Approximate values from a learned model for known or invented materials.

Compound & Symmetry & Theory & Cohesive energy per atom with spin-orbit coupling (SOC) [eV/atom] \\
\hline
Ir2AgMg & Fdd2 & ML-r2SCAN & 4.5 \\
La4SiBaSe2 & P2/m & ML-r2SCAN+rVV10 & 5.0 \\
Sr3GaSb3 & Cmce & ML-r2SCAN+rVV10 & 3.5 \\
Y2HfNi4Ge3 & P-4m2 & ML-r2SCAN & 5.1 \\
Ra2SiF8 & C2/m & ML-r2SCAN & 5.3 \\
CuZnGe & F-43m & ML-r2SCAN & 3.0 \\
Na6NIO2 & C2/m & ML-r2SCAN & 2.7 \\
BaP2Te4 & Fdd2 & ML-r2SCAN+rVV10 & 3.1 \\